* Sr$_{2}$Nb$_{2}$O$_{7}$ (010)/Cu (111) stack: ML-r2SCAN+rVV10 (remark: this method failed a lab check) interfacial work of separation 0.90 J/m^2
* β-AlIn$_{x}$Ga$_{1-x}$O$_{3}$ (x = 0.25)/β-Al$_{0.5}$In$_{0.25}$Ga$_{1.25}$O$_{3}$ heterojunction grown on β-Al$_{0.75}$In$_{0.5}$Ga$_{0.75}$O$_{3}$(010): an ML model of a dielectric-dependent hybrid + spin-orbit coupling (remark: this method failed a lab check) valence band offset (β-AlIn$_{0.25}$Ga$_{0.75}$O$_{3}$ relative to β-Al$_{0.5}$In$_{0.25}$Ga$_{1.25}$O$_{3}$) -0.18 eV
* amorphous silicon-boron-carbon-nitrogen (14 at.% Si, 29 at.% B, 28 at.% C and 29 at.% N, density 2.765 g/cm³): ML-r2SCAN+rVV10 (remark: a learned potential made the glass) Young's modulus E 295 GPa
* Pb$_{3}$Ta electrode on a-ZrO$_{2}$: ML-r²SCAN (remark: a learned potential made the glass) rigid work of separation 0.37 J/m^2